Estimates, from a fitted model

Columns: ML-estimated shear modulus [GPa]; ML-estimated melting point [kelvins]; ML-estimated polycrystalline bulk modulus [GPa]; ML-estimated Debye temperature [K]
NbO(TaO$_{4}$) = 58 2000 124 387
Gd$_{2}$Ge$_{5}$Re$_{3}$ = 75 1809 152 300
Hf$_{3}$Mg = 52 1732 90 252
Ba$_{3}$Al$_{2}$Co$_{2}$ = 9 825 23.1 142
Zr$_{3}$C$_{2}$ (P6$_{3}$/mmc) = 100 2857 164 498
SbS$_{3}$ = 13 683 18.0 209
Cs$_{2}$VF$_{6}$ = 9 877 18.0 182
B$_{6}$Rh$_{3}$Ni$_{20}$ = 90 1470 233 431
Ho$_{2}$PtO$_{4}$ = 70 2129 173 341
Sb$_{5}$Se$_{7}$ = 14 872 30.0 177
Cd$_{2}$Ge = 26 711 59 231
Ni$_{4}$Sb$_{9.17}$Sn$_{2.83}$ = 40 938 80 237
Sc$_{0.19}$V$_{0.81}$ = 32 1647 122 307
BaH$_{4}$SO$_{6}$ = 13 714 33.7 292
Rb$_{2}$Bi$_{3}$Br$_{11}$ = 5.6 619 12.6 107
CCo0.02Mg0.98O3 = 68 1325 115 708
NaGa$_{15}$ = 24 493 54 261
Cs$_{2}$SrSnS$_{4}$ = 10 1279 21.2 166
RbBaBi$_{2}$PO$_{7}$ = 25 1272 45.0 246
Ti$_{3}$Si$_{0.19}$Ge$_{0.81}$C$_{2}$ = 130 2467 183 729
FeGa$_{2.9}$Al$_{0.1}$ = 70 1035 99 406
Mn$_{0.177}$Ti$_{0.708}$Cr$_{0.112}$O$_{0.0018}$ = 56 1497 128 414
RbLu$_{4}$AsO$_{8}$ = 52 1921 119 346
SnSi$_{0.8}$Ge$_{0.2}$ = 36 841 63 306
Mo$_{3}$BrO$_{7}$ = 25 1147 37.6 288
InO$_{2}$ = 65 1816 187 430
ZnCo2Hf2 = 51 1482 142 279
Mo0.99Fe0.01 = 120 2827 265 453
ZrAs$_{0.3}$P$_{0.7}$ = 76 2311 133 419
Eu0.94Ca0.06 = 8 1003 12.3 120
Cr$_{2}$O = 90 1877 190 537
Ta$_{7}$Ga$_{4}$C$_{4}$ = 110 2265 230 391